At the ML-r2SCAN meta-GGA level, Sr4As2O in I4/mmm shows a predicted band gap of 1.52 eV.
At the ML-r²SCAN+rVV10 with HSE06 band edges level, Nb(110)/MgO(110) shows an electron barrier of 2.41 eV.
According to an ML model of the study of a defect (r²SCAN+rVV10, against HSE06's band edges), interstitial H in Ge4TeSe3 in Pmn21 (remark: further charges may be stable) has a defect's formation energy in mid-gap, under the growth that favours it of 1.46 eV.
According to ML-r²SCAN+rVV10, CsK2ScCl6 in R3 has a mean electron effective mass of 24.5 electron masses.
According to ML-r²SCAN with HSE06 band edges, CuS in contact with InP(100) (remark: this method failed a lab check) has an electron barrier of 0.37 eV.
According to ML-r2SCAN meta-GGA, ZrVGe in I4/mmm has a bulk modulus of 139 GPa.
At the ML-r²SCAN+rVV10 level, KAl2As2P2 in P21/c (temperature: 300) shows a mean lattice thermal conductivity with one isotope of each element at 300 K by the Boltzmann equation in r2SCAN of 3.18 W/(m K).
At the ML-r²SCAN+rVV10 level, Pnnm CaCl2(010) on Cmce BaSiN2(010) (remark: this method failed a lab check) shows a work of separation of 0.22 J/m².
At the ML-r2SCAN meta-GGA level, Co3Tc3SnHgN2 in Cmm2 shows a shear modulus of 69 GPa.
At the ML-r2SCAN meta-GGA level, amorphous TiO2-ZrO2-HfO2-SiO2 (20 mol% ZrO2, 4 mol% HfO2 and 2 mol% SiO2, balance TiO2) (remark: a learned potential made the glass) shows a static dielectric constant of 28.3.
According to ML-r2SCAN meta-GGA, K2Ba2NpO6 in C2/m (at 300 K) has an isotopically pure lattice thermal conductivity of 2.23 W/(m K).
At the ML-r²SCAN+rVV10 with HSE06 band edges level, a Rb vacancy (VRb) in RbHS in Pnma (remark: further charges may be stable) shows a transition level above valence band (0/-1) of 1.37 eV.